Ca3Si2NiO8 (Cc, No. 9) was studied in ML-r2SCAN+U and HSE06, where its ε_inf equals 3.0.
KPtIn3(201) surface (P4/nmm, No. 129) was studied in ML-r2SCAN+rVV10, where its surface energy σ equals 0.6 J/m2.
TiCZn4 (F-43m, No. 216) was studied in ML-r²SCAN, where its plasma frequency equals 3.7 eV.
Cu3In2Al (Cmmm, No. 65) was studied in ML-r²SCAN, where its shear modulus equals 37 GPa.
GaSiSb(0001) surface (P3, No. 143) was studied in ML-r²SCAN, where its surface energy σ equals 0.6 J/m2.
Within ML-r²SCAN, TeAlMgYOx glass (Te:Al:Mg:Y = 61:30:5:4) (remark: a learned potential made the glass) is found to have a form. energy of -2.0 eV/atom.
Ca23YPaW7O48 (P-1, No. 2) was studied in ML-DD-RSH-CAM with spin-orbit coupling, where its estimated E_gap equals 5.7 eV.
Within ML-r²SCAN, Ba2AlB7 (P1) (remark: without LO-TO splitting) is found to have a highest optical phonon frequency at Γ of 1098 1/cm.
Within ML-r²SCAN, Sc5GeS4 (I4/m) is found to have a B0 of 98 GPa.
Within ML-r²SCAN, Sc2Ta (Pnma, No. 62) is found to have a ΔEf of 0.1 eV/atom.
Within ML-r²SCAN, La4Te9RuRh3 (P-31m, No. 162) is found to have a plasma frequency of 1.9 eV.
amorphous Si58P22In20 oxide was studied in ML-r2SCAN+rVV10 (remark: a learned potential made the glass), where its modulus of elasticity equals 61 GPa.
amorphous Ge0.84La0.16OxNy (N/(N+O) = 0.2) was studied in an ML model of a learned potential, where its specific mass equals 4.3 g cm⁻³.
Within ML-r2SCAN+rVV10, Sr3CdSn13Se6S16 (P21, No. 4) is found to have an estimated E_gap of 1.0 eV.
Within ML-r2SCAN+D3, amorphous As25Si8Se67 (remark: a learned potential made the glass) is found to have an estimated Eg (without band tails) of 1.8 eV.
the Mg2Y/AlGaSb2(001) contact was studied in ML-r²SCAN, where its interface energy equals -0.7 J/m2.